compound; method; electron barrier [eV]
Mo(110)/MgO(110) interface; ML-r2SCAN+rVV10 with HSE06 band edges; 2.6
Ni(111)/LiYF4(101) interface; ML-r2SCAN+rVV10 with HSE06 band edges; 4.3
Au(001)/BAs(110) interface; ML-r2SCAN+rVV10 with HSE06 band edges; 1.5
Zr(0001)/LaScO3(001) interface; ML-r2SCAN+rVV10 with HSE06 band edges; 1.3
CuAu(101)/α-cristobalite-type SiO2(001) interface; ML-r2SCAN+rVV10 with HSE06 band edges; 3.7
Sb(0001) on BaO-ended BaTiO3(001) (cubic perovskite structure); ML-r2SCAN+rVV10 with HSE06 band edges; 2.5
Ca(001) on WO3(−101) (monoclinic tungsten trioxide structure); ML-r2SCAN+rVV10 with HSE06 band edges; -0.1
Cu(001)/ZnTiO3(10−14) interface; ML-r2SCAN+rVV10 with HSE06 band edges; 1.3